Values estimated by a neural network.

Crystal  Space group  Theory  Estimated VBM–CBM gap [eV]
CsKGa2H8  R-3  ML-HSE06 hybrid DFT  6.20